Estimates for ideal, clean interfaces

We ran ML-r2SCAN+rVV10 on dititanium nitride (210) [P42/mnm] grown on titanium trialuminide (101) [I4/mmm] and found that its W_sep is 3.1 J/m2. We ran ML-r2SCAN+rVV10 on P63/mcm Zr5Si3(10-10) on F-43m AlP(110) (remark: this method failed a lab check: work of separation) and found that its W_sep is 2.6 J/m2. We ran ML-r2SCAN+rVV10 on P63/mmc Ta2GaC(0001) on Fm-3m Cu(100) and found that its W_sep is 4.5 J/m2. We ran ML-r2SCAN+rVV10 on P63/mmc AlTi4N3(0001) on P63/mmc Co(10-10) and found that its W_sep is 5.3 J/m2.